Estimates from a network trained on simulations for materials that may not exist (not simulated directly).

When O56 P1 Ti8 V15 in R3 is calculated with ML-r²SCAN, the effective mass of electrons is 2.75 mₑ.
We ran ML-r²SCAN on Ca2 O5 Pu1 in C2/c and found that its effective mass of electrons is 11.8 mₑ.
We ran ML-r2SCAN+rVV10 on Ag2 K2 Te4 Th1 in C2/m and found that its effective mass of electrons is 0.61 mₑ.
When C6H10N2Ga2O10Se2Zn in P21/c is calculated with ML-r2SCAN+rVV10, the effective mass of electrons is 8.8 mₑ.